# Surrogate-model predictions for known or invented materials

Bi<sub>2</sub>CrO<sub>6</sub> (P4<sub>2</sub>/mnm), neutral vacancy on the oxygen sublattice (VO), μ_O at the O-rich limit / ML-r²SCAN / E<sub>form</sub> 1.09 eV